Estimated by a model fitted to DFT

According to ML-predicted r²SCAN+rVV10, an I4/mmm titanium trialuminide (001)/R-3m magnesium cyanamide (01-12) stack (remark: this method failed a lab check: work of separation) has a work of separation of 0.78 J m⁻².

At the ML-predicted r²SCAN+rVV10 level, the cobalt aluminide (110)/dititanium nitride (110) interface (remark: this method has passed no lab check, and failed one on pairs that react) shows a work of separation of 3.2 J m⁻².

At the ML-predicted r²SCAN+rVV10 level, a Pbcn ditungsten carbide (010)/Pm-3m MgPd(110) stack shows a work of separation of 3.25 J m⁻².

According to ML-predicted r²SCAN+rVV10, Pnma PdSi(101) on F-43m BeTe(111)B (remark: this method failed a lab check: work of separation) has a work of separation of 1.2 J m⁻².